# ML estimates for possibly hypothetical materials

When the CoSi2 (111)/Cu2O (110) interface is calculated with ML-r2SCAN+rVV10 (remark: this method failed a lab check), the work of separation is 2.11 J/m².
When boron lanthanum titanium silicon oxide glass (B0.74La0.17Ti0.06Si0.03O1.545) is calculated with ML-r2SCAN+rVV10 (remark: a learned potential made the glass), the energy of formation ΔEf is -2.84 eV per atom.
When a missing Li atom (VLi) in TiLi4Se4 [I-42m, No. 121] is calculated with ML-HSE06 (remark: further charges may be stable), the (+/0) charge transition level above the VBM is 0.35 eV.
We ran ML-r2SCAN on Sr6La2V2Zn8Ge7 [C2/m] and found that its shear modulus of elasticity is 36.0 GPa.
We ran ML-r2SCAN+rVV10 with HSE06 band edges on LaMg (100) deposited on Bi12SiO20 (110) (remark: this method failed a lab check) and found that its Ec − EF at the interface is 0.79 eV.
We ran ML-r2SCAN on Bi2LaSrTeIO4 [P21, No. 4] and found that its me* is 0.42 mₑ.
We ran ML-r2SCAN on Al6Mg4O12S [I-43m, No. 217] and found that its shear modulus of elasticity is 45.4 GPa.
When Mg on Sc's site in ScAsO4 [I41/amd] is calculated with ML-HSE06 (remark: further charges may be stable), the (0/−) charge transition level above the VBM is 0.76 eV.
We ran ML-r2SCAN+rVV10 on Sn3IrO8 [I-43m] (at 300 K) and found that its isotope-pure lattice thermal conductivity (LTC) is 6.7 W/m-K.
When the MoBiSrLiO6(320) surface [Pna21, No. 33] is calculated with ML-r2SCAN, the ionisation energy is 6.04 eV.
When the (001) surface of ZrNb2Zn2Si2Ge3 [Pm] is calculated with ML-r2SCAN, the ΔE_ads(OH) at the r²SCAN level is -0.32 eV.
We ran ML-r2SCAN on ScPd2Ga in contact with BP (001) and found that its interface energy is 0.81 J/m².
We ran ML-r2SCAN+rVV10 on La4SiTe3 [P4332, No. 212] and found that its formation energy from the elements is -1.60 eV per atom.
When Zn6ZrErSr [P6/mmm, No. 191] is calculated with ML-r2SCAN, the ωp is 3.80 eV.
When Ni4Zn13NbY [R-3m, No. 166] is calculated with ML-r2SCAN, the shear modulus of elasticity is 61 GPa.
We ran ML-r2SCAN with HSE06 band edges on interstitial F in VO2F [P4/n] (remark: further charges may be stable) and found that its (+/0) charge transition level above the VBM is 1.88 eV.
We ran an ML model of a dielectric-dependent hybrid + SOC on the interface of Y0.5Bi0.5Sc0.5In0.5O3 with BaTiO3 grown on PrScO3(001) (remark: this method failed a lab check) and found that its CBO (BaTiO3 − Y0.5Bi0.5Sc0.5In0.5O3) is -1.71 eV.
We ran ML-r2SCAN on Hg(SbO6)Br [C2] and found that its estimated energy gap is 1.91 eV.
We ran ML-r2SCAN+rVV10 on amorphous Hf68Nb32 oxide (remark: a learned potential made the glass) and found that its energy of formation ΔEf is -3.44 eV per atom.
We ran an ML model of a dielectric-dependent hybrid + SOC on the interface of SrxPb1−xTiO3 (x = 0.5) with KTaxSb1−xO3 (x = 0.5) grown on LaAl0.25Sc0.75O3(001) (remark: this method failed a lab check) and found that its CBO (KTa0.5Sb0.5O3 − Sr0.5Pb0.5TiO3) is 0.92 eV.
When Al2(TeO3)3 [P21/c] is calculated with ML-r2SCAN, the hole effective mass is 3.6 mₑ.
We ran ML-r2SCAN on the FeGa8B8F31(-221) surface [P1, No. 1] and found that its surface energy σ is 0.09 J/m².
When a dilute Tl solute in Ti [P63/mmc] is calculated with ML-r2SCAN, the heat of solution with respect to the pure elemental solute is -0.23 eV.
We ran ML-r2SCAN+rVV10 with HSE06 band edges on a Cd-on-S antisite (CdS) in Cd2Nb3YS8 [I-43m, No. 217] (under the most favorable growth conditions for the defect) (remark: further charges may be stable) and found that its formation energy (EF = Eg/2) is 2.28 eV.